Machine-learning estimates, not calculations

YOF, -3 state of B on Y moving with a neighbouring V_Y, rhombohedral
functional: estimated r2SCAN
migration barrier: 2.43 eV

GaP [F-43m], interstitial N diffusion, zinc-blende, charge 0
functional: ML-estimated r2SCAN
energy barrier for diffusion (excluding formation): 1.31 eV

SiC [F-43m], -1 state of Si-site Ta with an adjacent Si vacancy, 3C
functional: ML-r2SCAN
energy barrier for diffusion (excluding formation): 4.27 eV

GaN, Te_N-V_N pair carrying total charge +2, wurtzite
functional: estimated r2SCAN
migration barrier: 4.38 eV

Al2O3 [C2/m], vacancy-mediated bromine diffusion, θ-phase, on O's site, paired with a vacancy of O, charge +3
functional: surrogate r2SCAN
diffusion barrier: 2.41 eV

ZnSe [F-43m], +5 state of mobile interstitial Ta, zinc-blende
functional: ML-estimated r2SCAN
long-range migration barrier: 1.99 eV

zircon-type HfO4Si [I4_1/amd], diffusion of interstitial vanadium, 3+ charge state
functional: estimated DFT (r2SCAN)
migration barrier: 0.77 eV

zinc-blende AlAs, vacancy-mediated Cl_As (V_As partner) with charge +1
functional: ML-estimated HSE06
migration barrier: 2.63 eV

ZnO [P63mc], interstitial P, q = +1, wurtzite
functional: estimated r2SCAN
activation energy for migration: 1.09 eV

anatase TiO2, +3 state of the P interstitial
functional: ML-r2SCAN
diffusion barrier: 1.68 eV

bixbyite In2O3, Co_i [+1]
functional: surrogate r2SCAN
migration barrier: 0.85 eV

Si, 0 state of As atom at an interstitial site, diamond-cubic
functional: ML-HSE06
migration enthalpy: 0.38 eV

BN [F-43m], interstitial K diffusion, zinc-blende, charge +1
functional: ML-predicted r2SCAN
migration barrier: 1.81 eV

HfO2, N interstitial carrying total charge +3, polar orthorhombic
functional: ML-r2SCAN
energy barrier for diffusion (excluding formation): 0.88 eV

YF3 [Pnma], interstitial La in charge state +3, orthorhombic
functional: ML-predicted HSE06
migration energy: 1.96 eV

ZrSiO4, S_i in charge state 0, zircon-type
functional: ML-r2SCAN
hopping barrier for long-range diffusion: 0.55 eV

hexagonal La2O3, P on O moving with a neighbouring V_O in the +3 charge state
functional: ML-r2SCAN
migration energy: 1.4 eV

WS2 [P63/mmc], Zr migration by the interstitial mechanism, bulk 2H, charge +1
functional: ML-predicted r2SCAN
hopping barrier for long-range diffusion: 1.72 eV

Y2O3 [Ia-3], interstitial Cu diffusion, bixbyite, charge +2
functional: surrogate HSE06
migration enthalpy: 1.34 eV

SiGe [F-43m], Mg migration by the interstitial mechanism, ordered zinc-blende, charge 0
functional: ML-r2SCAN
diffusion barrier: 1.41 eV

BeO, Br interstitial, q = -1, wurtzite
functional: estimated HSE06
diffusion barrier: 1.67 eV

ZrO2 [P42/nmc], diffusing Re interstitials in the +4 charge state, tetragonal
functional: surrogate r2SCAN
migration barrier: 2.63 eV

LaAlO3, Hf(i) in charge state +4, rhombohedral
functional: ML-estimated r2SCAN
migration enthalpy: 2.99 eV

bixbyite Sc2O3, interstitially diffusing La [+3]
functional: ML-estimated HSE06
kinetic barrier to long-range diffusion: 2.31 eV

Cu2O, N interstitial with charge +3, cuprite
functional: ML-r2SCAN
activation energy for migration: 1.04 eV

Ge [Fd-3m], +1 state of substitutional Sb on the Ge sublattice diffusing with a Ge vacancy, diamond-cubic
functional: ML-predicted r2SCAN
migration barrier: 0.98 eV

AlN [P63mc], +4 state of O_N + V_N complex, wurtzite
functional: ML-estimated r2SCAN
migration enthalpy: 2.36 eV

MoS2 [P63/mmc], tungsten migration by the interstitial mechanism, bulk 2H, charge 0
functional: ML-estimated HSE06
diffusion barrier: 1.47 eV

MgO, interstitially diffusing Cr, q = +2, rock-salt
functional: ML-r2SCAN
migration enthalpy: 0.73 eV

TaN [P-6m2], Sr hopping via vacancies, WC-type, on Ta's site, paired with a vacancy of Ta
functional: ML-estimated r2SCAN
hopping barrier for long-range diffusion: 3.99 eV

fluorite-type CoSi2, Cr on Si moving with a neighbouring V_Si
functional: estimated r2SCAN
activation energy for migration: 1.84 eV

SiO2 [P3221], iron migration by the interstitial mechanism, α-quartz, charge 0
functional: estimated r2SCAN
kinetic barrier to long-range diffusion: 0.28 eV